Estimated by a model fitted to DFT

| formula | symmetry | case | method | result |
|---|---|---|---|---|
| ZrSiO4 | No. 141 | Ga_O–Sr_Zr complex | ML-estimated HSE | E_bind (positive = bound) for Ga_O^2- + Sr_Zr^2- → (Ga_O–Sr_Zr)^4- -1.33 eV |
| monoclinic HfO2 | No. 14 | B_Hf–V_Hf complex | estimated HSE | E_bind (positive = bound) for neutral pair from neutral constituents 1.34 eV |
| cuprite (Cu2O) | - | Mg_Cu–S_O complex | surrogate HSE | E_bind (positive = bound) for Mg_Cu^- + S_O^0 → (Mg_Cu–S_O)^- 0.07 eV |
| wurtzite BeO | - | Zr_Be–H_i complex | surrogate HSE | E_bind (positive = bound) for Zr_Be^+ + H_i^- → (Zr_Be–H_i)^0 2.38 eV |